Machine-learning estimates for possibly hypothetical materials.

[ML-DFT (r2SCAN)] VZn31Cu2IrOs in P4/nmm: R at λ = 450 nm = 67.2 %
[ML-DFT (r2SCAN)] Lu-Sc-Ti-Pd compound LuSc8TiPd10 in R3m: R at λ = 450 nm = 25.7 %
[ML-DFT (r2SCAN)] Sc-Rh-In compound ScRhIn in I4/mmm: R at λ = 450 nm = 46.0 %
[ML-DFT (r2SCAN)] Ba-Ag-Zn compound Ba3Ag2Zn4 in C2/m: R at λ = 450 nm = 58.1 %
[ML-DFT (r2SCAN)] CaLaCuZn in P3: R at λ = 450 nm = 54.4 %
[ML-DFT (r2SCAN)] BaMg2Ge (barium magnesium germanide) in P4/nmm: R at λ = 450 nm = 54.2 %
[ML-DFT (r2SCAN)] Ba-Al-In-Pd compound Ba8Al26In9Pd9 in Pm: R at λ = 450 nm = 58.0 %
[ML-DFT (r2SCAN)] Sr-Pb compound SrPb in P4/mmm: R at λ = 450 nm = 47.3 %
[ML-r2SCAN+rVV10] CaMnSe2F in P4/nmm: R at λ = 450 nm = 25.5 %
[ML-r2SCAN+rVV10] LaVSb2 (lanthanum vanadium antimonide) in R-3m: R at λ = 450 nm = 43.0 %
[ML-DFT (r2SCAN)] Sc4Al8GePt2C2 in P4/mmm: R at λ = 450 nm = 45.0 %
[ML-DFT (r2SCAN)] BaSr2GaNi6Ag5 in C2/m: R at λ = 450 nm = 51.9 %